Estimates from a network trained on simulations:

When a dilute Sc impurity in fcc tin is calculated with ML-r2SCAN meta-GGA, the heat of solution with respect to the pure elemental solute is -0.58 eV.
We ran ML-r2SCAN+U+rVV10 on MnHfCl₆ (space group R3̄) and found that its electron effective mass is 3.5 m0.
When a (101̄)-oriented surface of Hf₈AgC₅Bi₄H₂ (space group P2/m) is calculated with ML-r2SCAN meta-GGA, the surface formation energy is 0.82 J/m².
When BaRhGa₃ (space group Imma) is calculated with ML-r2SCAN meta-GGA, the plasma frequency ωp is 2.06 eV.
We ran ML-r2SCAN with hybrid band edges on amorphous BN/GaN (remark: a learned potential made the glass; this method failed a lab check) and found that its ΔEc (barrier for electrons) is 3.18 eV.
We ran ML-r2SCAN+rVV10 on a-Zr₀.₃₅Si₀.₂₉Al₀.₂₈Hf₀.₀₈O₁.₈₆ (remark: a learned potential made the glass) and found that its formation energy is -3.32 eV atom⁻¹.
We ran ML-r2SCAN+rVV10 with HSE06 band edges on monolayer PtS2 on Ru(10-10) (remark: this method failed a lab check) and found that its Ec − EF at the interface is 1.60 eV.
We ran an ML model of a dielectric-dependent hybrid + SOC on the β-Al₀.₅In₀.₂₅Ga₁.₂₅O₃/β-Al₁.₅Ga₀.₅O₃ interface, strained to β-Al₁.₂₅Ga₀.₇₅O₃ (001) (remark: this method failed a lab check) and found that its conduction band lineup (β-Al₁.₅Ga₀.₅O₃ measured from β-Al₀.₅In₀.₂₅Ga₁.₂₅O₃) is 1.27 eV.
We ran ML-r2SCAN meta-GGA on a-Ta₀.₃₂Y₀.₃Zr₀.₃Sc₀.₀₈O₁.₉₇ (remark: a learned potential made the glass) and found that its static dielectric constant ε0 is 21.0.
When amorphous Ge42Te40S18 is calculated with ML-r2SCAN meta-GGA (remark: a learned potential made the glass), the static dielectric constant ε0 is 22.2.
We ran ML-r2SCAN meta-GGA on the amorphous HfSiO₄–MoSc interface (remark: a learned potential made the glass; this method failed a lab check) and found that its effective work function is 3.74 eV.
We ran ML-r2SCAN meta-GGA on the amorphous SiO₂–Nb₃Ni interface (remark: a learned potential made the glass) and found that its unrelaxed interfacial separation energy per unit area is 1.88 J/m².